Estimated by a model fitted to DFT

{"compound": "B4 ZnO", "system": "nearest-neighbour configuration of a single Sn atom replacing Zn and a single Zn interstitial", "method": "ML-predicted HSE06", "remark": "shallow levels aren't counted", "thermodynamic charge transition level (+4/+2) from the valence band [eV]": 1.45}
{"compound": "cubic BN", "system": "Al substituting for B next to interstitial F", "method": "surrogate HSE06", "binding energy of the neutral pair [eV]": 0.6}